ML estimates for materials that may not exist (not first-principles results).

formula, symmetry, case, functional, remark, result
BaCuVO3(AsO4), "P-4, No. 81", -, ML-r2SCAN+U, -, predicted energy band gap 2.23 eV
Y4PtAsSe2, "P2/m, No. 10", -, ML-r²SCAN, -, E_f -1.77 eV atom⁻¹
Ba4HfGeSe4S4 (001), "P4/nmm, No. 129", from the bulk band edges, ML-r2SCAN+rVV10, -, IP 4.73 eV
Rh(111) coating on orthorhombic perovskite-type NaTaO3(001), -, -, ML-r2SCAN+rVV10 with HSE06 band edges, -, Schottky barrier height for electrons 0.68 eV
glassy Si27Te73, -, -, ML-r2SCAN+rVV10, a learned potential made the glass, Young's modulus (Y) 16.0 GPa
Cu-Mg compound Cu3Mg2, "P4/m, No. 83", -, ML-r²SCAN, -, shear modulus of elasticity 32.8 GPa
Cu3VTe3S, "R3m, No. 160", -, ML-r2SCAN+U and HSE06, -, static εr 9.1
ruthenium aluminum silicide (RuAl3Si2), "Pbcn, No. 60", "Al_Si–Si_Al double antisite, charge: 0", ML-r²SCAN, -, defect formation energy E_form of a closely spaced antisite pair 0.30 eV
C7H5CuN4O, "P2_1/c, No. 14", -, ML-r2SCAN+rVV10, -, electron band mass 4.7 m_0
RaGeAs2, "P2_1/c, No. 14", -, ML-r2SCAN+rVV10, -, "isotope-pure κph at T = 300 K, averaged over directions (BTE, r2SCAN) 1.15 W m⁻¹ K⁻¹"
In0.75Ga0.25P/In0.3125Al0.6875As0.625P0.375 heterojunction on In0.482Al0.518As(110), -, -, ML-HSE06 + spin-orbit coupling, this method failed a lab check, valence band step from the second layer to the first layer 0.00 eV
Rh(001) on Sn-ended Ti2SnC(0001) (211 MAX structure), -, -, ML-r2SCAN+rVV10, this method failed a lab check, interfacial cleavage energy 4.26 J/m2
Mg2GeSiP4, I-4, "Si and Ge on each other's sites, charge: 0", ML-r²SCAN, -, defect formation energy E_form of a closely spaced antisite pair 0.05 eV
SrSn0.25Ti0.75O3/BaZrO3 on KTaO3(001), -, -, an ML model of a dielectric-dependent hybrid + spin-orbit coupling, this method failed a lab check, conduction band step from the first layer to the second layer 1.23 eV
lanthanum chromium oxide (LaCrO4), "P2_1/c, No. 14", -, ML-r2SCAN+U, -, electron band mass 5.6 m_0
barium ruthenium oxide (BaRuO4), "I4_1/a, No. 88", -, ML-HSE06, -, predicted energy band gap 2.40 eV